Values estimated by a neural network for possibly hypothetical materials (not calculations)

At the ML-DFT-HSE06 level, Sr on S's site in SrHfS3 (R3c) (remark: further charges may be stable) shows a transition level above valence band (+1/0) of 2.55 eV.
According to ML-DFT-HSE06, La on the Hg site in MgHg₂MnSe₄ (I4̄) (remark: further charges may be stable) has a transition level above valence band (+1/0) of 1.28 eV.
According to ML-r2SCAN with HSE06 band edges, In on S's site in Y3InS6 (R3) (remark: further charges may be stable) has a transition level above valence band (+1/0) of 2.46 eV.
At the ML-r2SCAN with HSE06 band edges level, F on the S site in La₃In₅S₁₂ (C2/m) (remark: further charges may be stable) shows a transition level above valence band (+1/0) of 2.25 eV.